# Machine-learning estimates for possibly hypothetical materials

Calculations on Na3Li3LaBiS6 in P4mm with ML-r²SCAN yield a hole mass of 0.8 m_e.
With ML-r²SCAN, we obtain for K2ZnSi2O6 in C2/c a hole mass of 6 m_e.
With ML-r2SCAN+U, we obtain for FeThO3 in Pnma a hole mass of 10 m_e.
With ML-r2SCAN+rVV10, we obtain for C6H21Cl3N2 in P21 a hole mass of 13 m_e.
With ML-r2SCAN+rVV10, we obtain for Sc2(C2O4)(SeO3)2·4H2O in P-1 a hole mass of 8 m_e.
Calculations on Tl2GeS3 in P-1 with ML-r2SCAN+rVV10 yield a hole mass of 1.0 m_e.
With ML-HSE06 with spin-orbit coupling where it matters, averaged at 300 K, over all directions, we obtain for K2CaThTe4 in P2/m a mean hole mass in HSE06 of 0.8 mₑ.
With ML-r²SCAN, we obtain for Ga2Ti4O9 in C2/c a hole mass of 4 m_e.
Calculations on La2TbTiO6 in P-62m with ML-r2SCAN+U yield a hole mass of 8 m_e.
With ML-r2SCAN+rVV10, we obtain for Cd12H17S2N3O in R3m a hole mass of 1.5 m_e.
Calculations on C3H5ClN4O4 in P21/c with ML-r²SCAN yield a hole mass of 11 m_e.
With ML-r²SCAN, we obtain for Li3MoO4 in P-1 a hole mass of 8 m_e.
With ML-r2SCAN+rVV10, we obtain for Ca4Mg7Sc14Te31S in Fd-3m a hole mass of 0.8 m_e.
With ML-r²SCAN, we obtain for Na6U2Mo4O21 in P-1 a hole mass of 14 m_e.
With an ML model of a calculation of effective masses (r2SCAN on HSE06's structure, without spin-orbit coupling), we obtain for BiB3Se6 in C2 a mean hole mass of 0.8 mₑ.
Calculations on Cs2TiSb2 in Ibam with ML-r2SCAN, averaged at 300 K, over all directions yield a mean hole mass of 0.5 mₑ.
With ML-r2SCAN+rVV10, we obtain for ordered Rb1.5Li1.5As in I-42d a hole mass of 2.7 m_e.
With ML-r²SCAN, we obtain for Ba8Ti3Nb4O24 in P3m1 a hole mass of 4 m_e.
Calculations on Na2BaMg(PO4)2 in P-3 with ML-r²SCAN yield a hole mass of 5 m_e.
With ML-r2SCAN+rVV10, we obtain for BrF in P21/c a hole mass of 2.7 m_e.
With ML-r²SCAN, we obtain for La2PdScO6 in C2/m a hole mass of 7 m_e.
Calculations on MgBeI3F in P-1 with ML-r2SCAN+rVV10 yield a hole mass of 1.6 m_e.
With ML-r²SCAN, we obtain for KNaSO4 in P31c a hole mass of 8 m_e.
With ML-r2SCAN+rVV10, we obtain for Ba3Po2Se in P-3m1 a hole mass of 0.7 m_e.